bilayer Nb$_2$LiSe$_4$ | ML-r2SCAN+rVV10 (remark: this method failed a lab check) | work of separation 0.38 J m⁻²
bilayer LaCl | ML-r2SCAN+rVV10 (remark: this method failed a lab check) | work of separation 0.29 J m⁻²
bilayer MgAs$_2$O$_4$ | ML-r2SCAN+rVV10 (remark: this method failed a lab check) | work of separation 0.31 J m⁻²
bilayer MnGa$_2$S$_4$ | ML-r2SCAN+rVV10 (remark: this method failed a lab check) | work of separation 0.30 J m⁻²
bilayer MgAsTe$_3$ | ML-r2SCAN+rVV10 (remark: this method failed a lab check) | work of separation 0.28 J m⁻²
bilayer NaReO$_2$F$_4$ | ML-r2SCAN+rVV10 (remark: this method failed a lab check) | work of separation 0.30 J m⁻²
bilayer TaInTe$_3$ | ML-r2SCAN+rVV10 (remark: this method failed a lab check) | work of separation 0.32 J m⁻²
bilayer NbMoS$_4$ | ML-r2SCAN+rVV10 (remark: this method failed a lab check) | work of separation 0.38 J m⁻²
bilayer Ca$_3$Fe$_2$O$_5$Br$_2$ | ML-r2SCAN+rVV10 (remark: this method failed a lab check) | work of separation 0.30 J m⁻²
bilayer AcLiP$_2$S$_6$ | ML-r2SCAN+rVV10 (remark: this method failed a lab check) | work of separation 0.23 J m⁻²
bilayer AlGeTe | ML-r2SCAN+rVV10 (remark: this method failed a lab check) | work of separation 0.24 J m⁻²
bilayer VBr$_2$ | ML-r2SCAN+rVV10 (remark: this method failed a lab check) | work of separation 0.21 J m⁻²